Neural-network predictions for known or invented materials:

* Hf7Mg4ZrTi4N16 (space group P-3m1): ML-r²SCAN total magnetic moment per atom 0.000 μB per atom
* TiCuIn (space group P-62m): ML-r²SCAN crystal density 7.48 g/cc
* Mg3In12CuAg9Rh10 (space group No. 2): ML-r²SCAN imaginary part of the interband dielectric function at 2 eV 14.0
* Li5NiCo3Si3O12 (space group No. 1): ML-r2SCAN+U estimated direct band gap 2.86 eV